Surrogate-model predictions

crystal; space group; case; functional; remark; result
wurtzite GaN; P63mc; vacancy of Ga next to interstitial K; ML-predicted HSE06; shallow levels aren't counted; ε(+1/0) − E_V 0.77 eV
β-Si3N4; -; 1NN complex of Mg at a site normally held by Si with substitutional C on the N site; surrogate HSE06; shallow levels aren't counted; ε(-2/-3) − E_V 3.81 eV
diamond cubic Si; Fd-3m; one Ag atom in place of a host Si atom as a nearest neighbour of the Na interstitial; surrogate HSE06; shallow levels aren't counted; thermodynamic charge transition level (-1/-2) from the valence band 1.14 eV
wurtzite AlN; No. 186; Fe dopant on an Al site complexed with a vanadium interstitial defect; ML-predicted DFT-HSE06; shallow levels aren't counted; transition level ε(1+/0) measured from the VBM 3.17 eV